Estimates, from a fitted model

For each compound: ML-estimated Debye temperature [kelvin]; ML-estimated heat of formation [eV atom⁻¹]
YCo2O4, 490 -2.3
I4/mmm BaNi2Sb2, 210 -0.60
C2/m La3LuO3, 260 -2.7
Ga₁.₉₂Al₀.₀₈O₃, 560 -2.3
LuAg, 210 -0.28
ScAsRh, 290 -1.2
Nb₄Ga₂₀Sb, 290 -0.24
RbLaCuS₃, 230 -1.6
HgPb₄As₄Se, 150 -0.16
Fm-3m Mg0.6Pb0.4Se, 230 -1.0
SiTeAg, 190 -0.09
AlAuCo2, 330 -0.24
CuIr2Te3.7S0.3, 160 -0.28
CeSi₂Pd₅, 270 -0.9
orthorhombic Hf₁.₀₄Mn₀.₇₉₅P₀.₉Zn₀.₂₆₅ (Pnma, no. 62), 390 -0.9
PdAl₅, 440 -0.37